Estimates from a network trained on simulations for real and hypothetical materials

We ran ML-r2SCAN on Mg₂₉Hf₆BiN₄ (No. 139) and found that its K0 is 58 GPa. When Ba₈Bi₁₅VO₄₈ (No. 149) is calculated with ML-r2SCAN, the electron effective mass m* is 0.57 m_e. When the GaSb/In₀.₆₂₅Al₀.₃₁₂₅Ga₀.₀₆₂₅As₀.₈₁₂₅Sb₀.₁₈₇₅ heterojunction, (110) orientation, at the in-plane lattice constant of GaSb is calculated with ML-HSE06 + spin-orbit coupling (remark: this method failed a lab check), the barrier height for electrons going from GaSb to In₀.₆₂₅Al₀.₃₁₂₅Ga₀.₀₆₂₅As₀.₈₁₂₅Sb₀.₁₈₇₅ is -0.61 eV. We ran ML-r2SCAN on SrPt₂Al₃ (No. 160) and found that its formation energy from the elements is -0.96 eV/atom. When the GaAs₁₋ₓSbₓ (x = 0.25)/InₓAl₁₋ₓP (x = 0.25) heterojunction, (001) orientation, at the in-plane lattice constant of GaAs is calculated with ML-HSE06 + spin-orbit coupling (remark: this method failed a lab check), the barrier height for electrons going from GaAs₀.₇₅Sb₀.₂₅ to In₀.₂₅Al₀.₇₅P is -0.12 eV. When V_O in SrCO₃ (No. 167) is calculated with ML-r2SCAN with HSE06 band edges (remark: further charges may be stable), the (0/+1) donor level above the valence band is 2.62 eV. We ran ML-r2SCAN with hybrid band edges on AlO₁.₂₉N₀.₁₄ deposited on AlGaAs₂ (remark: a learned potential made the glass; this method failed a lab check) and found that its barrier height for electrons going from AlGaAs₂ to Al₁O₁.₂₉N₀.₁₄ is 1.23 eV. We ran ML-r2SCAN on Ti₄BiSb (No. 107) and found that its direction-averaged coefficient of linear thermal expansion (CLTE) at 300 K is 10.1 10⁻⁶/K. We ran ML-r2SCAN with HSE06 band edges on Fe on Ge's site in Be2GeSiAs4 (I-4) (remark: further charges may be stable) and found that its (-1/0) acceptor level above the valence band is 0.31 eV. We ran ML-r2SCAN with HSE06's shift on amorphous Sr₀.₄₇La₀.₃₄Zr₀.₁₉O₁.₃₆ (remark: a learned potential made the glass; this method failed a lab check) and found that its predicted band gap energy by the Tauc method is 4.76 eV. When Ge53P (F-43m) is calculated with ML-HSE06, the predicted band gap Eg is 0.00 eV. When GaAlSiO₄ (No. 161) is calculated with ML-r2SCAN, the hole eff. mass is 4.4 m_e. When the (110) Sc₃Ti₃Ga₆CoRh₃ surface (No. 119) is calculated with ML-r2SCAN, the specific surface energy is 1.76 J/m^2. When amorphous SiYAlOxNy (Si:Y:Al = 72:17:11, O:N = 64:36) is calculated with ML-HSE06 (remark: a learned potential made the glass), the predicted bandgap with tail states is 4.53 eV. When Cs3MoO5 (Ibam) is calculated with ML-r2SCAN+U (remark: without LO-TO splitting), the maximum zone-center phonon frequency (no LO-TO splitting) is 873 cm^-1. When Tb₃CuGeSe₇ (No. 173) is calculated with ML-r2SCAN, the hole eff. mass is 0.93 m_e.